Estimates from a network trained on simulations for materials that may not exist

At the ML-r2SCAN+rVV10 level, the brookite-type TiO₂(110)–Cu(111) interface (remark: this method failed a lab check) shows a work of separation (WoS) of 0.85 J/m2.